Approximate values from a learned model for known or invented materials.

ML-DFT (r2SCAN) run on AlMg2Ba [#129] finished: Im ε_inter at ħω = 1.5 eV = 29.4
ML-DFT (r2SCAN) run on MgTeF6 [#12] finished: predicted smallest same-k valence-to-conduction gap with SOC = 4.49 eV